Estimated by a model fitted to DFT

1. Fm-3m ErSb(100) on Pa-3 PtAs2(100): estimated r²SCAN+rVV10 (remark: this method failed a lab check: work of separation) work of interfacial separation 1.4 J/m^2